Rough figures, taken from calculations and perturbed at random

SiC (silicon carbide) (P6₃mc), interstitial Ga (Gaᵢ) diffusion, 4H, singly positive
functional: approximate DFT-r2SCAN
barrier to migration along the (0 0 1) plane: 2.02 eV

BeO (P63mc), Mg migration by the vacancy mechanism, wurtzite, on Be's site, paired with a vacancy of Be, charge -2
functional: approximate DFT-HSE06
barrier to migration along the (0 0 1) plane: 1.86 eV

CdTe (cadmium telluride) (F-43m), interstitial As (Asᵢ) diffusion, zinc-blende, singly negative
functional: approximate DFT-r2SCAN
ΔE_m for 3D migration: 0.36 eV

GaAs (gallium arsenide) (F-43m), interstitial Pt (Ptᵢ) diffusion, zinc-blende, net charge 0
functional: approximate DFT-r2SCAN
ΔE_m for 3D migration: 0.7 eV

ZnO (P63mc), P migration by the interstitial mechanism, wurtzite, charge +5
functional: approximate DFT-HSE06
remark: r2SCAN's barrier changed by +0.45 eV from the smaller supercell to the larger, so it may not be converged in the cell's size; In r2SCAN another form that isn't compact lies up to 0.2 eV below the one that the barrier counts from
ΔE_m for 3D migration: 2.34 eV

Nb (Im-3m), Pt migration by the vacancy mechanism, bcc, on Nb's site, paired with a vacancy of Nb
functional: approximate DFT-r2SCAN
ΔE_m for 3D migration: 0.86 eV

BN (P63/mmc), F migration by the interstitial mechanism, hexagonal, charge -1
functional: approximate DFT-HSE06
barrier to migration along the (0 0 1) plane: 1.2 eV

C (carbon) (Fd-3m), interstitial Co (Coᵢ) diffusion, diamond-cubic, singly positive, unpaired electrons: 2
functional: approximate DFT-r2SCAN
ΔE_m for 3D migration: 0.93 eV

HfO2 (Pca21), W migration by the vacancy mechanism, polar orthorhombic, on Hf's site, paired with a vacancy of Hf, charge -2
functional: approximate DFT-r2SCAN
ΔE_m ([1 0 0] direction): 2.74 eV

GaP (F-43m), Al migration by the interstitial mechanism, zinc-blende, charge +1
functional: approximate DFT-HSE06
ΔE_m for 3D migration: 0.97 eV

GaN (P63mc), Pd migration by the interstitial mechanism, wurtzite, charge +2, unpaired electrons: 2
functional: approximate DFT-HSE06
remark: If the spin changes on the way, to 0 unpaired electrons, the barrier in r2SCAN could be as low as 0.41 eV; If the spin changes on the way, to 0 unpaired electrons, the barrier in HSE06 could be as low as 0.44 eV
barrier to migration along the (0 0 1) plane: 1.02 eV

ZnS (zinc sulfide) (F-43m), vacancy-mediated Be diffusion on the Zn sublattice, zinc-blende, doubly negative
functional: approximate DFT-HSE06
ΔE_m for 3D migration: 1.79 eV

SnO (tin monoxide) (P4/nmm), interstitial Al (Alᵢ) diffusion, tetragonal, triply positive
functional: approximate DFT-r2SCAN
remark: The lowest form's or the saddle's largest moves, in the smaller cell and then in HSE06, add up to over 0.8 Å, so HSE06's value is less sure
barrier to migration along the (0 0 1) plane: 2.38 eV

YF3 (Pnma), Al migration by the interstitial mechanism, orthorhombic, charge +3
functional: approximate DFT-r2SCAN
ΔE_m ([0 1 0] direction): 1.98 eV

Si₂N₂O (disilicon dinitride oxide) (Cmc2₁), interstitial Pd (Pdᵢ) diffusion, orthorhombic, net charge 0
functional: approximate DFT-r2SCAN
ΔE_m ([0 0 1] direction): 0.05 eV

ZnTe (F-43m), Cl migration by the interstitial mechanism, zinc-blende, charge +1
functional: approximate DFT-r2SCAN
remark: The final single points moved r2SCAN's barrier by -0.15 eV, so it depends on the k-points, or on which electronic state a run finds
ΔE_m for 3D migration: 0.66 eV

ordered Hf₀.₅Zr₀.₅O₂ (Pc), interstitial Li (Liᵢ) diffusion, ordered ferroelectric, singly positive
functional: approximate DFT-r2SCAN
ΔE_m ([1 0 0] direction): 1.5 eV

MgO (magnesium oxide) (Fm-3m), interstitial Mn (Mnᵢ) diffusion, rock-salt, doubly positive, unpaired electrons: 5
functional: approximate DFT-r2SCAN
ΔE_m for 3D migration: 0.47 eV

AlN (aluminum nitride) (P6₃mc), interstitial C (Cᵢ) diffusion, wurtzite, doubly negative
functional: approximate DFT-r2SCAN
remark: In r2SCAN a form with the displaced host atom further from the guest, or the host further rearranged, lies up to 0.1 eV below the lowest compact form
ΔE_m for 3D migration: 1.55 eV

GeO₂ (germanium dioxide) (P3₁21), interstitial In (Inᵢ) diffusion, α-quartz, singly positive
functional: approximate DFT-r2SCAN
remark: The lowest form's or the saddle's largest moves, in the smaller cell and then in HSE06, add up to over 0.8 Å, so HSE06's value is less sure
ΔE_m ([0 0 1] direction): 0.71 eV

Al2O3 (R-3c), Pd migration by the interstitial mechanism, corundum, charge +2, unpaired electrons: 2
functional: approximate DFT-r2SCAN
remark: If the spin changes on the way, to 0 unpaired electrons, the barrier in r2SCAN could be as low as 2.42 eV; If the spin changes on the way, to 0 unpaired electrons, the barrier in HSE06 could be as low as 2.41 eV
ΔE_m for 3D migration: 2.85 eV

SrTiO3 (I4/mcm), Sb migration by the interstitial mechanism, tetragonal, charge +5
functional: approximate DFT-r2SCAN
ΔE_m for 3D migration: 3.58 eV

TaN (tantalum nitride) (P-6m2), vacancy-mediated Cu diffusion on the Ta sublattice, WC-type
functional: approximate DFT-r2SCAN
remark: 2 of the search's elastic bands or relaxations gave no result, which could hide a lower path
barrier to migration along the (0 0 1) plane: 2.8 eV

SiGe (F-43m), La migration by the interstitial mechanism, ordered zinc-blende, charge +3
functional: approximate DFT-r2SCAN
remark: In r2SCAN, at the highest saddle, a mostly empty level lies below the host's valence edge, so the defect may not quite hold this charge there; At the highest saddle the closed shell isn't the lowest electronic state
ΔE_m for 3D migration: 1.81 eV